Estimated by a model fitted to DFT

compound & system & method & remark & result \\
\hline
wurtzite AlN & Cl at a N site paired with In at an Al site & ML-HSE06 & - & binding energy (positive if they attract) (Fermi level at the valence band's top) 0.02 eV \\
m-ZrO2 & nearest-neighbour pair of C substituting for Zr and a single Ag atom replacing Zr & ML-HSE06 & shallow levels aren't counted & +3/+2 level, VBM-referenced 0.37 eV \\